Estimated by a model fitted to DFT

crystal, method, remark, result
rhombohedral B13C2(01-12)/fcc Pd(111) stack, ML-predicted r2SCAN+rVV10, -, work of separation (WoS) 4.24 J m-2
monoclinic Ta2O5(111)/triclinic CaGe2O5(010) stack, ML-predicted r2SCAN+rVV10, -, work of separation (WoS) 1.37 J m-2
Pbcn W2C(101) on Pmn21 WTe2(001), ML-predicted r2SCAN+rVV10, -, work of separation (WoS) 1.74 J m-2
rhombohedral SbI3(0001)/cubic AlP(100) stack, ML-predicted r2SCAN+rVV10, -, work of separation (WoS) 0.4 J m-2
rock-salt LuN(100)/TiO2(112) [I4_1/amd] stack, ML-predicted r2SCAN+rVV10, -, work of separation (WoS) 0.91 J m-2
Pnma ZrPtGe(100) on P63/mcm Hf5Ge3(10-10), ML-predicted r2SCAN+rVV10, -, work of separation (WoS) 3.59 J m-2
cubic TaN(100)/α-MoB(001) stack, ML-predicted r2SCAN+rVV10, -, work of separation (WoS) 4.55 J m-2
TiN(001)/ZrC(001) stack, ML-predicted r2SCAN+rVV10, "this method has passed no lab check, and failed one on pairs that react", interfacial cleavage energy 1.44 J m-2
Im-3m W(110) on Pa-3 SrN2O6(110), ML-predicted r2SCAN+rVV10, this method failed a lab check: work of separation, work of separation (WoS) 2.23 J m-2
hexagonal NbB2(0001)/orthorhombic FeP2(101) stack, ML-predicted r2SCAN+rVV10, this method failed a lab check: work of separation, work of separation (WoS) 4.61 J m-2
cubic Rb2O(110)/trigonal SiO2(01-11) stack, ML-predicted r2SCAN+rVV10, -, work of separation (WoS) 1.79 J m-2
hexagonal Mg(0001)/cubic InSb(111)B stack, ML-predicted r2SCAN+rVV10, this method failed a lab check: work of separation, work of separation (WoS) 1.02 J m-2
tetragonal Ta3B2(111)/antifluorite Rh2P(111) stack, ML-predicted r2SCAN+rVV10, -, work of separation (WoS) 3.9 J m-2
Sc(0001)/MoN(10−11) stack, ML-predicted r2SCAN+rVV10, "this method has passed no lab check, and failed one on pairs that react", interfacial cleavage energy 4.11 J m-2
hexagonal Cr2AlC(0001)/hexagonal K3P(10-10) stack, ML-predicted r2SCAN+rVV10, this method failed a lab check: work of separation, work of separation (WoS) 0.79 J m-2
AuCu3-type TmIn3(111)/hexagonal NiSb(10-10) stack, ML-predicted r2SCAN+rVV10, -, work of separation (WoS) 1.44 J m-2
monoclinic Ni5Ge3(110)/cubic HoTl(110) stack, ML-predicted r2SCAN+rVV10, -, work of separation (WoS) 2.78 J m-2
rhombohedral RbTbS2(10-14)/cubic BeSe(110) stack, ML-predicted r2SCAN+rVV10, -, work of separation (WoS) 0.38 J m-2
body-centered tetragonal In(110)/tetragonal TeO2(101) stack, ML-predicted r2SCAN+rVV10, this method failed a lab check: work of separation, work of separation (WoS) 0.67 J m-2
hexagonal SrPd5(10-10)/SnSe(100) [Pnma] stack, ML-predicted r2SCAN+rVV10, this method failed a lab check: work of separation, work of separation (WoS) 1.9 J m-2
cubic Co2MnGa(111)/anti-ThCr2Si2-type Gd2BiO2(101) stack, ML-predicted r2SCAN+rVV10, -, work of separation (WoS) 2.25 J m-2
hexagonal WB2(0001)/rock-salt HoS(100) stack, ML-predicted r2SCAN+rVV10, -, work of separation (WoS) 2.56 J m-2
fluorite-type PtIn2(111)/α-Ga(001) stack, ML-predicted r2SCAN+rVV10, -, work of separation (WoS) 1.59 J m-2
tetragonal W5Si3(110)/tetragonal NbTe4(110) stack, ML-predicted r2SCAN+rVV10, -, work of separation (WoS) 2.01 J m-2